At the ML-r2SCAN+rVV10 level, amorphous Nb74Ti19Ta7 oxide (remark: a learned potential made the glass) shows a density of 4.41 g/cm³.
According to ML-r2SCAN+U, AuMo2O2(PO4)(P2O7) (P21/c) has a hole mass of 8.8 m_e.
According to ML-r2SCANh, the magnesium ruthenium oxide MgRu2O7 (P2_1/m) has a static dielectric constant of 15.6.
At the ML-r2SCAN with HSE06 band edges level, the Hf2Ga3/Si (110) metal-semiconductor junction, with Pd segregated at the interface (remark: this method failed a lab check) shows an electron barrier of 0.51 eV.
According to ML-HSE06 hybrid DFT, the bismuth indium telluride BiInTe (C2/c) has an estimated band gap of 0.88 eV.
At the ML-r2SCAN meta-GGA level, the Mo3P/4H-SiC (0001) metal-semiconductor junction shows an interface energy of 1.95 J/m².
At the ML-HSE06 hybrid DFT level, Fe5Cu4Ir6 (I-4m2) shows an estimated band gap of 0.00 eV.
At the ML-r2SCAN meta-GGA level, the Mn-Ni-Sn compound Mn2Ni9Sn (P4/mmm) shows a plasma frequency of 4.64 eV.